Output of a DFT surrogate for known or invented materials:

Q: What does ML-r2SCAN give for Li3CdZn2F9 (P-3m1)?
A: The energy spacing of the two uppermost valence bands is 0.004 eV.

Q: What does ML-r2SCAN give for Sr5Si2N6 (C2/c, monoclinic)?
A: The energy spacing of the two uppermost valence bands is 0.025 eV.

Task: estimate the ML-r2SCAN result for SrAg2GeF8 (Pmmm, orthorhombic).
Answer: energy spacing of the two uppermost valence bands 0.050 eV

Task: estimate the ML-r2SCAN result for BaZr(BO3)2 (R-3).
Answer: energy spacing of the two uppermost valence bands 0.169 eV

Task: estimate the ML-r2SCAN+rVV10 result for C16H18K4I4O6 (P-1, triclinic).
Answer: energy spacing of the two uppermost valence bands 0.063 eV

Task: estimate the ML-r2SCAN result for MoCuF6 (P312, trigonal).
Answer: energy spacing of the two uppermost valence bands 0.020 eV

Task: estimate the ML-r2SCAN+rVV10 result for ZrPTe (Pnma).
Answer: energy spacing of the two uppermost valence bands 0.012 eV

Task: estimate the ML-r2SCAN+rVV10 result for RbAgBaCl4 (P21/m, monoclinic).
Answer: energy spacing of the two uppermost valence bands 0.010 eV

Task: estimate the ML-r2SCAN+rVV10 result for Ca4AsSbS (Cmcm).
Answer: energy spacing of the two uppermost valence bands 0.066 eV

Task: estimate the ML-r2SCAN+rVV10 result for Ca2CeThP4 (P2/m, monoclinic).
Answer: energy spacing of the two uppermost valence bands 0.000 eV

Task: estimate the ML-r2SCAN+rVV10 result for C12H22IPSi (P21, monoclinic).
Answer: energy spacing of the two uppermost valence bands 0.002 eV

Q: What does ML-r2SCAN+rVV10 give for Cs2AgAsCl6 (Fm-3m, cubic)?
A: The energy spacing of the two uppermost valence bands is 0.930 eV.

Task: estimate the ML-r2SCAN result for Ba3Zn6Si4MoO20 (C2/m, monoclinic).
Answer: energy spacing of the two uppermost valence bands 0.006 eV

Q: What does ML-r2SCAN give for AgSnF5 (P4/mmm, tetragonal)?
A: The energy spacing of the two uppermost valence bands is 0.010 eV.

Task: estimate the ML-r2SCAN result for PbAs4O11 (R32, rhombohedral).
Answer: energy spacing of the two uppermost valence bands 0.456 eV

Task: estimate the ML-r2SCAN result for Na3Ca2AmO6 (C2/m).
Answer: energy spacing of the two uppermost valence bands 0.024 eV

Task: estimate the ML-r2SCAN result for Pr2Si2Sn3Se11 (C2/c, monoclinic).
Answer: energy spacing of the two uppermost valence bands 0.006 eV

Q: What does ML-r2SCAN give for Ca5P4 (Cmce, orthorhombic)?
A: The energy spacing of the two uppermost valence bands is 0.251 eV.

Task: estimate the ML-r2SCAN result for CeTiV4Hg2O16 (P-1).
Answer: energy spacing of the two uppermost valence bands 0.039 eV

Task: estimate the ML-r2SCAN result for Ac2Te3 (Pnma, orthorhombic).
Answer: energy spacing of the two uppermost valence bands 0.047 eV

Task: estimate the ML-r2SCAN+rVV10 result for C28H26P2Sb2 (P-1).
Answer: energy spacing of the two uppermost valence bands 0.078 eV

Q: What does ML-r2SCAN give for CsK3Rb4Li4H12 (C2, monoclinic)?
A: The energy spacing of the two uppermost valence bands is 0.050 eV.

Task: estimate the ML-r2SCAN+rVV10 result for ordered MgS0.5Se0.5 (Cm, monoclinic).
Answer: energy spacing of the two uppermost valence bands 0.053 eV

Q: What does ML-r2SCAN give for ordered Sr1.75Ca0.25InAsO6 (P-1, triclinic)?
A: The energy spacing of the two uppermost valence bands is 0.007 eV.

Q: What does ML-r2SCAN give for NaSrSiO3(OH) (P212121, orthorhombic)?
A: The energy spacing of the two uppermost valence bands is 0.004 eV.

Q: What does ML-r2SCAN+rVV10 give for Mg3WP4 (Pca21, orthorhombic)?
A: The energy spacing of the two uppermost valence bands is 0.003 eV.

Task: estimate the ML-r2SCAN+rVV10 result for ordered AuInSe0.5S1.5 (C2, monoclinic).
Answer: energy spacing of the two uppermost valence bands 0.241 eV

Task: estimate the ML-r2SCAN+rVV10 result for K2Mg3Te4 (C222, orthorhombic).
Answer: energy spacing of the two uppermost valence bands 0.127 eV

Task: estimate the ML-r2SCAN result for Na12Ga4Pt2O15 (P21/c, monoclinic).
Answer: energy spacing of the two uppermost valence bands 0.001 eV

Q: What does ML-r2SCAN give for KCa2MgAl5F22 (P21, monoclinic)?
A: The energy spacing of the two uppermost valence bands is 0.001 eV.

Task: estimate the ML-r2SCAN+rVV10 result for Ca2SbI (R-3m, rhombohedral).
Answer: energy spacing of the two uppermost valence bands 0.002 eV

Task: estimate the ML-r2SCAN+rVV10 result for AsFSe2 (P1, triclinic).
Answer: energy spacing of the two uppermost valence bands 0.603 eV